About these data: all values are estimated by a machine-learned model of the named method and are neither calculated nor measured. Some random noise has been added.

For the Ca_Cu substitutional defect directly beside the Cl_i defect in cuprite Cu2O, the ML-predicted HSE06 defect-pair binding energy (all species neutral, positive for attraction) is 2.31 eV.
What does ML-predicted r2SCAN+rVV10 give for the relaxed work of separation (cost per unit area of detaching the film, with the impurity on the more favourable face) of an overlayer of Co(0001) on LaScO3(100) (orthorhombic perovskite structure) with an amount of H equivalent to 0.39 ML at the buried interface (remark: this method failed a lab check: a work of adhesion's change between two substrates)? 0.91 J/m².
The predicted pair binding strength (energy by which the neutral pair lies below its separate neutral constituents) for the Mn_Cd substitutional defect and Cl on the Te sublattice on neighbouring sites in CdTe, using ML-predicted HSE06, is 0.14 eV.
For the 1NN complex of the Ag interstitial with a substitutional Au atom in Ge (Fd-3m), the ML-predicted HSE06 defect binding energy (pair and separate parts all uncharged, positive means bound) is 1.2 eV.
System: the 1NN complex of Zr substituting for Si with N on the Ge sublattice in SiGe (F-43m); functional: ML-predicted HSE06; neutral-pair binding energy (positive when the pair is more stable than its separate neutral parts): 2.7 eV.
This section concerns a pair of adjacent defects in cubic BN comprising the V_N defect and an interstitial Fe atom, whose defect binding energy (pair and separate parts all uncharged, positive means bound) in ML-predicted HSE06 is 6.14 eV.
Q: What is the ML-predicted r2SCAN+rVV10 relaxed work of separation (impurity left on the energetically preferred surface) for the Au(111)/rock salt-type NbC(110) interface with O at an areal density of 5.0 nm^-2 (remark: this method has passed no lab check, and failed one on pairs that react)? A: 0.8 J/m2.
In this work, the neutral-pair binding energy (positive when the pair is more stable than its separate neutral parts) for a complex of the F-on-Ge substitution and a single Ta interstitial at nearest-neighbour separation in SiGe, ordered as zinc blende (the real alloy is random) at the ML-predicted HSE06 level is 2.6 eV.
Density functional theory with ML-predicted r2SCAN puts the segregation energy per atom (most stable interface position minus a position inside the semiconductor) for the vanadium interstitial at an interface site in the TaB2/SiGe(110) stack (remark: an idealized interface) at -2.22 eV.
